K2PdO2 (I4/mmm) was studied in ML-r2SCAN+rVV10, where its shear modulus equals 18.1 GPa.
Within ML-r2SCAN, LaZn2Ge (P4/mmm) is found to have a shear modulus of 38.8 GPa.
Within ML-r2SCAN+rVV10, Y₅B₂ (P2₁/c) is found to have a shear modulus of 28.9 GPa.
Within ML-r2SCAN+rVV10, CdGeSbTe (P3m1) is found to have a shear modulus of 12.5 GPa.
GdY2S4 (I4/mmm) was studied in ML-r2SCAN, where its shear modulus equals 42.9 GPa.
Within ML-r2SCAN, TbAl2As2 (P4/nmm) is found to have a shear modulus of 30.7 GPa.
BaCd₂Sb₂ (I4₁/amd) was studied in ML-r2SCAN, where its shear modulus equals 14.0 GPa.
Within ML-r2SCAN, Mg₄Hg₃Sb (P4/mmm) is found to have a shear modulus of 11.9 GPa.